Predictions of a model fitted to DFT for materials that may not exist (not first-principles results).

ML-HSE06 predicts that NbRuAs (space group No. 216) has an estimated smallest direct band-gap energy E_g,dir of 2.0 eV.

ML-HSE06 gives Hg6PbN2Se (space group No. 225) a magnetization M of 0.00 μB per atom.